| Crystal | Space group | System | Functional | Azimuthally averaged tensile surface stress [N/m] |
|---|---|---|---|---|
| Gd2Mn2Ga2C (gadolinium manganese gallium carbide) | C2/m | (20-1)-oriented surface | ML-r2SCAN meta-GGA | 0.65 |
| (20-1) Sn2Sr2Sb3As surface | C2 | - | ML-r2SCAN+rVV10 | 0.63 |
| Cd2MgSe3 (cadmium magnesium selenide) | P3m1 | (11-20)-oriented surface | ML-r2SCAN meta-GGA | 0.26 |
| (001) Er3AgAs2Se2 surface | P-4m2 | - | ML-r2SCAN+rVV10 | 0.43 |
| Y6AlS3 (yttrium aluminum sulfide) | P21/m | (100)-oriented surface | ML-r2SCAN meta-GGA | 0.65 |
| AlPdTe5 (aluminum palladium telluride) | Cmcm | (110)-oriented surface | ML-r2SCAN+rVV10 | 0.12 |
| MgIrO4 (magnesium iridium oxide) | Cmmm | (110)-oriented surface | ML-r2SCAN meta-GGA | -0.01 |
| CuCr2Se4 (copper chromium selenide) | C2/m | (20-1)-oriented surface | ML-r2SCAN meta-GGA | 0.76 |
| ScGaN2 (scandium gallium nitride) | R-3m | (01-111)-oriented surface | ML-r2SCAN meta-GGA | 1.61 |
| Y3TiIr4 intermetallic | P4/mmm | (100)-oriented surface | ML-r2SCAN meta-GGA | 1.70 |
| (100) Ni8SbP2 surface | C2/m | - | ML-r2SCAN meta-GGA | 1.54 |
| (100) A15 Nb3Sb surface | - | - | ML-r2SCAN meta-GGA | 2.06 |
| CaAl intermetallic | Cmcm | (130)-oriented surface | ML-r2SCAN meta-GGA | 0.70 |
| (110) K2Na2B2O5 surface | Cmcm | - | ML-r2SCAN meta-GGA | 0.05 |
| Pb3O2Br2 | C2/m | (10-1) surface | ML-r2SCAN meta-GGA | 0.04 |
| AlB (aluminum boride) | Cmcm | (001)-oriented surface | ML-r2SCAN meta-GGA | 1.46 |
| Tl3LiTiO4 | P21/c | (010) surface | ML-r2SCAN meta-GGA | 0.16 |
| Ca4N2HBr | R-3m | (11-20) surface | ML-r2SCAN meta-GGA | 0.56 |
| KAuBr4 (potassium gold bromide) | C2/c | (001)-oriented surface | ML-r2SCAN+rVV10 | 0.10 |
| Na2HgSnS4 (sodium mercury tin sulfide) | Pmn21 | (010)-oriented surface | ML-r2SCAN+rVV10 | 0.06 |
| Sr2Ca6PtAg intermetallic | Fm-3m | (110)-oriented surface | ML-r2SCAN meta-GGA | 0.24 |
| TaCo5Y4 | P4/mmm | (110) surface | ML-r2SCAN meta-GGA | 1.51 |
| Zn2AgHf2 | Pbca | (001) surface | ML-r2SCAN meta-GGA | 1.38 |
| CoIr7 | Fm-3m | (110) surface | ML-r2SCAN meta-GGA | 2.88 |